Crystal	Symmetry	System	Method	Migration barrier Em [eV]
ZrRaO3	Pnma	radium vacancy hopping, ion charge: 2, path: the easiest	ML-HSE06 on a learned potential's paths	3.6
yttrium tungstate	Pbcn	tungsten vacancy hopping, ion charge: 1, path: the easiest	ML-r2SCAN on a learned potential's paths	2.0